According to ML-HSE06 hybrid DFT, Br2Cs3F5 in Pnma, no. 62 has a predicted fundamental gap including spin–orbit effects of 4.55 eV.